Values estimated by a neural network for possibly hypothetical materials (not calculations):

ML-r2SCAN+rVV10 gives Rb2Sn3Ge7O14 in P-1, triclinic (at 300 K) an isotopically pure lattice thermal conductivity of 2.1 W/(m K).
ML-r²SCAN gives the (10-1) surface of MgTi2O2(PO4)2 in P21/c (from the bulk band edges) an ionization potential of 8.3 eV.
ML-r2SCAN+rVV10 with HSE06 band edges predicts that Pd(001) on CaO(001) (rock salt structure) has an electron barrier of 3.1 eV.
ML-r2SCAN+rVV10 gives the Ga(010)/Co2Si-structured Ni2Si(210) interface (remark: this method failed a lab check) a work of separation of 2.6 J/m².
ML-r²SCAN gives Hf12Ti15V3Cr3Ni2Bi7 in R3m an estimated band gap of 0.0 eV.
ML-r2SCAN+rVV10 with HSE06 band edges gives a Ta2Si(112) (I4/mcm)/Al2O3(10-11) (R-3c) stack (remark: this method failed a lab check) an electron barrier of 3.3 eV.
ML-r²SCAN predicts that Sr5Mg6Pd4Rh2 in Cmmm, orthorhombic has an energy of formation of -0.5 eV per atom.
ML-HSE gives AlGa7Ag8Te16 in Pnma, orthorhombic an estimated band gap of 1.3 eV.
ML-HSE gives the (101) surface plane of CsNbWO6 in Imma, orthorhombic (from the bulk band edges) an ionization potential of 6.8 eV.
ML-HSE predicts that CsLaZnS3 in Cmcm, orthorhombic has an electronic permittivity of 4.2.
ML-r2SCAN with hybrid band edges gives Ba0.8Sc0.2O1.1 deposited on InGaAs2 (remark: a learned potential made the glass; this method failed a lab check) an electron barrier of 2.0 eV.
ML-r2SCAN+rVV10 predicts that Ru2VHg in Fm-3m, cubic has a bulk modulus of 229 GPa.
ML-r²SCAN predicts that LaThCr5Ru5 in Immm, orthorhombic has a shear modulus of 45 GPa.
ML-r2SCAN+rVV10 with HSE06 band edges predicts that the LaSeF(10-10) (P6_3/mmc)/BaO(100) (Fm-3m) heterojunction has a valence offset (film less substrate) of -0.2 eV.
ML-r²SCAN predicts that Ge and Ru on each other's sites in TbGe4P2Ru6 in I4/mmm, tetragonal (charge: 0) has an energy to exchange two nearby atoms of 2.8 eV.
ML-RPBE predicts that the (001) surface plane of lithium telluride in C2/m, monoclinic has an adsorption energy of H by RPBE of 1.7 eV.